Estimates from a network trained on simulations (not simulated directly).

- amorphous Se22Si16S62: ML-r²SCAN (remark: a learned potential made the glass) static dielectric constant 5.17